Approximate values: calculated results with some random noise added.

Result for the Ni-Bi pair (Ni_{i}–Bi_{Si}) in silicon, approximate DFT-HSE06 level, complex binding energy (energy released on pairing) for (Bi_{Si}–Ni_{i})^× formed from Bi_{Si}^× + Ni_{i}^×: about -0.19 eV.
If you need the complex binding energy (energy released on pairing) for Fermi level at the host's own trapped hole's level for the F-Sn pair (F_{i}–Sn_{In}) in c-indium(III) oxide (remark: Sn_In–F_i(+1) is lower with its parts further apart; F_i(+1) can rearrange into a lower defect; F_i can rearrange into a lower defect), approximate DFT-HSE06 gives -0.1 eV.
For the complex binding energy (energy released on pairing) for (Y_{Hf}–V_{O})′′′ formed from Y_{Hf}′ + V_{O}′′ of the vacancy-Y pair (V_{O}–Y_{Hf}) in hafnon (hafnium orthosilicate), approximate DFT-HSE06 yields about -1.07 eV.
If you need the complex binding energy (energy released on pairing) for (C_{O}–W_{Hf})′′′′ formed from C_{O}′′ + W_{Hf}′ + e⁻ for the W-C pair (W_{Hf}–C_{O}) in baddeleyite-type hafnia (remark: some electrons of C_O–W_Hf(-4) may be the host's own; C_O–W_Hf can rearrange into a lower defect), approximate DFT-HSE06 gives about -0.3 eV.
The approximate DFT-r2SCAN value of the complex binding energy (energy released on pairing) for (Mg_{B}–N_{B})′′ formed from Mg_{B}′ + N_{B}′ for the N-Mg pair (N_{B}–Mg_{B}) in h-boron nitride (P6_3/mmc, no. 194) (remark: Mg_B–N_B(-2) has rearranged away from the named sites; some electrons of Mg_B–N_B(-2) may be the host's own; the host may rearrange around Mg_B–N_B(-2); the host may rearrange around N_B(-1)) is 0.56 eV.
